Calculated results with some random noise added

α-Al₂O₃ (space group R3̄c), F_O–F_O center
functional: approximate HSE06
binding energy (positive = bound) for F_O (q = -1) + F_O (q = -1) -> (F_O-F_O) (q = -2): 0.7 eV

ordered Hf₀.₅Zr₀.₅O₂ (space group Pc), V_Hf–V_O center, ordered arrangement of the alloy atoms
functional: approximate HSE06
remark: v_Hf–v_O(-4) may not be converged; v_Hf–v_O(-6) may not be converged
(-4/-6) CTL above the VBM: 5.04 eV

monoclinic HfO₂, Sc_Hf–V_O center
functional: approximate HSE06
(+2/+1) CTL above the VBM: 0.19 eV

monoclinic Ga₂O₃, Li_Ga–Si_Ga center
functional: approximate HSE06
binding energy (positive = bound) for Li_Ga (q = -1) + Si_Ga (q = +1) -> (Li_Ga-Si_Ga) (q = 0): 0.43 eV

wurtzite GaN (space group P63mc), Li on Ga's site next to Zn on Ga's site
functional: approximate HSE06
(-2/-3) CTL above the VBM: 1.86 eV

4H-SiC (space group P63mc), As on Si's site next to Ti on Si's site
functional: approximate HSE06
binding energy (positive = bound) for As_Si (q = +1) + Ti_Si (q = -1) -> (As_Si-Ti_Si) (q = 0): 0.41 eV

h-BN, Si_B–Si_B center
functional: approximate HSE06
remark: Si_B–Si_B(-2) has rearranged away from the named sites
binding energy (positive = bound) for Si_B (q = -1) + Si_B (q = -1) -> (Si_B-Si_B) (q = -2): 0.09 eV

wurtzite AlN (space group P63mc), C on N's site next to a vacancy of N
functional: approximate HSE06
(-1/-2) CTL above the VBM: 5.37 eV

alpha-SnO (space group P4/nmm), F on O's site next to a vacancy of Sn
functional: approximate HSE06
binding energy (positive = bound) for neutral pair from neutral constituents: 1.76 eV

Si (space group Fd3̄m), Si-vacancy-assisted migration of Si-site C, diamond-cubic, singly negative, unpaired electrons: 1
functional: approximate r2SCAN
migration barrier in all three dimensions: 2.45 eV